SrCuCd (#62) by ML-r²SCAN -> Im ε<sub>inter</sub> at ħω = 1 eV 33
TaHf3 (P-1) by ML-r²SCAN -> Im ε<sub>inter</sub> at ħω = 1 eV 43
V<sub>5</sub>Cu (#65) by ML-r²SCAN -> Im ε<sub>inter</sub> at ħω = 1 eV 52
LiErSn (#140) by ML-r²SCAN -> Im ε<sub>inter</sub> at ħω = 1 eV 17
TaNb<sub>14</sub>Zn (#123) by ML-r²SCAN -> Im ε<sub>inter</sub> at ħω = 1 eV 46
TiPt<sub>12</sub>Sn<sub>3</sub> (#123) by ML-r²SCAN -> Im ε<sub>inter</sub> at ħω = 1 eV 29
Mo2MnRh (P4/mmm) by ML-r²SCAN -> Im ε<sub>inter</sub> at ħω = 1 eV 60
MgSnAl<sub>14</sub> (#123) by ML-r²SCAN -> Im ε<sub>inter</sub> at ħω = 1 eV 67
BaSrCa<sub>5</sub> (#15) by ML-r²SCAN -> Im ε<sub>inter</sub> at ħω = 1 eV 24
ZrRh<sub>2</sub>NdSb (#123) by ML-r²SCAN -> Im ε<sub>inter</sub> at ħω = 1 eV 28
In<sub>2</sub>NiS (#166) by ML-r²SCAN -> Im ε<sub>inter</sub> at ħω = 1 eV 16
Pd3CrB (R3m) by ML-r²SCAN -> Im ε<sub>inter</sub> at ħω = 1 eV 37